Estimated by a model fitted to DFT

3C-SiC (F-43m), O on the C site beside F on the Si site by estimated HSE06 (remark: shallow levels aren't counted) → position of the +1/0 level above the VBM 2.02 eV
HfZrO4 (Pc), La at a Zr site next to Zr replacing an O atom, an ordered alloy by ML-HSE06 → stabilization energy of the pair in La_Zr(-1) + Zr_O(+6) → La_Zr–Zr_O(+5) 1.65 eV
zinc-blende gallium(III) arsenide (F-43m, No. 216), chlorine atom occupying an arsenic lattice site paired with a vanadium interstitial by ML-predicted HSE06 → E_bind for neutral defects (isolated defects minus complex) 0.85 eV
theta-Al2O3 (C2/m), P on O's site next to S on O's site by ML-predicted HSE06 → complex binding energy for total charge -1 0.26 eV
wurtzite GaN, substitutional La on the Ga site paired with the Sn-on-Ga substitution at nearest-neighbour distance by surrogate HSE06 → binding energy for all-neutral constituents 0 eV
silicon, chromium atom at an interstitial site beside a Cl_i interstitial by ML-HSE06 → binding energy of the pair in charge state 0 1.07 eV
monoclinic HfO2, one Cd atom in place of a host Hf atom in the first coordination shell of Zr on the Hf sublattice by ML-predicted HSE06 → fixed-charge binding energy for Cd_Hf(+1) + Zr_Hf(0) → Cd_Hf–Zr_Hf(+1) 0.05 eV
rutile SnO2, Mg atom occupying a Sn site paired with Nb on the Sn site by ML-HSE06 (remark: shallow levels aren't counted) → 0/-1 charge-state transition energy above the VBM 0.82 eV
SiGe, ordered as zinc blende (the real alloy is random), nearest-neighbor pair of a Na_i interstitial and a vacant Si site by ML-estimated HSE06 → binding energy (positive if they attract) (v_Si(-1) + Na_i(+1) → v_Si–Na_i(0)) 0.77 eV
α-quartz SiO2, As at an O site next to Ga replacing a Si atom by ML-predicted HSE06 → binding energy (Fermi level at mid-gap) 0.96 eV